ML estimates for real and hypothetical materials (not first-principles results).

When orthorhombic CrRhPt2 (Ama2, No. 40) is calculated with ML-DFT (r2SCAN), the cohesive energy with spin-orbit coupling is 5.00 eV/atom.